Estimated by a model fitted to DFT

Zr5Te6(10-10) (P-3m1)/MnIr(110) (P4/mmm) was studied in ML-r2SCAN+rVV10, where its ideal work of separation (W_sep) equals 2.59 J m-2.
Within ML-r2SCAN+rVV10, ScNbO4(110) (P2/c)/BeSe(110) (F-43m) is found to have an ideal work of separation (W_sep) of 1.27 J m-2.
Within ML-r2SCAN+rVV10, Ru2Si(100) (Pnma)/YAg(110) (Pm-3m) is found to have an ideal work of separation (W_sep) of 3.83 J m-2.
I-43d Y2C3(100) on Fm-3m NaCl(100) was studied in ML-r2SCAN+rVV10 (remark: this method failed a lab check: work of separation), where its ideal work of separation (W_sep) equals 0.51 J m-2.
MgSe(100) (Fm-3m)/MgSc2S4(100) (Fd-3m) was studied in ML-r2SCAN+rVV10, where its ideal work of separation (W_sep) equals 0.61 J m-2.
Within ML-r2SCAN+rVV10, CuBSe2(101) (I-42d)/CaSnO3(001) (Pnma) is found to have an ideal work of separation (W_sep) of 1.32 J m-2.
Cu2CdSnS4(001) (I-42m)/LiOH(001) (P4/nmm) was studied in ML-r2SCAN+rVV10, where its ideal work of separation (W_sep) equals 0.24 J m-2.
Within ML-r2SCAN+rVV10, Pb(111) (Fm-3m)/RbYS2(10-14) (R-3m) (remark: this method failed a lab check: work of separation) is found to have an ideal work of separation (W_sep) of 0.4 J m-2.
ZnF2(110) (P4_2/mnm)/BaZnF4(110) (Cmc2_1) was studied in ML-r2SCAN+rVV10, where its ideal work of separation (W_sep) equals 0.72 J m-2.
Within ML-r2SCAN+rVV10, CoAl2O4(111) (Fd-3m)/LaGaO3(110) (Pnma) is found to have an ideal work of separation (W_sep) of 2.8 J m-2.
Within ML-r2SCAN+rVV10, Ti(0001) (P6_3/mmc)/LaSF(001) (P4/nmm) (remark: this method failed a lab check: work of separation) is found to have an ideal work of separation (W_sep) of 2.2 J m-2.
Pd2B(110) (Pnnm)/Mg2Si(110) (Fm-3m) was studied in ML-r2SCAN+rVV10 (remark: this method failed a lab check: work of separation), where its ideal work of separation (W_sep) equals 2.23 J m-2.
P42/mnm GeO2(100) on P42/mnm ZnF2(100) was studied in ML-r2SCAN+rVV10, where its ideal work of separation (W_sep) equals 0.3 J m-2.
Within ML-r2SCAN+rVV10, Pd3Sn(110) (Pm-3m)/AgInS2(110) (I-42d) (remark: this method failed a lab check: work of separation) is found to have an ideal work of separation (W_sep) of 1.69 J m-2.
NiSb(10-10) (P6_3/mmc)/Ca2Sn(001) (Pnma) was studied in ML-r2SCAN+rVV10 (remark: this method failed a lab check: work of separation), where its ideal work of separation (W_sep) equals 1.45 J m-2.
R-3 CaSnF6(11-20) on I4/mmm Ba2PbO4(001) was studied in ML-r2SCAN+rVV10, where its ideal work of separation (W_sep) equals 0.82 J m-2.